titanium gallium nitride Ti4GaN3 (Pm-3m) by ML-r2SCAN -> estimated bandgap 0.00 eV
π-GdBO3 (C2/c) by ML-r²SCAN and HSE06 -> static dielectric constant ε0 12.1
NH4AlSnO4 (Pna21) by ML-r2SCAN -> estimated bandgap 3.70 eV
ordered Fr2Se0.5S0.5 (P4/mmm) by ML-HSE06 -> estimated bandgap 2.09 eV
barium zinc niobium oxide Ba3ZnNb2O9 (P-3m1), hydrogen in an interstitial position by ML-HSE06 (remark: further charges may be stable) -> (0/+1) defect level above the top of the valence band 3.98 eV
TiC(100) deposited on LiO(0001) by ML-r²SCAN+rVV10 with HSE06 band edges (remark: this method failed a lab check) -> φBn 3.40 eV
cobalt rhodium chromium oxide CoRhCrO4 (P4122) by ML-r²SCAN+U -> formation enthalpy -1.57 eV atom⁻¹
Ta3Co2NiMo2Ir2 (P-1) by ML-r2SCAN -> plasma frequency ωp 2.65 eV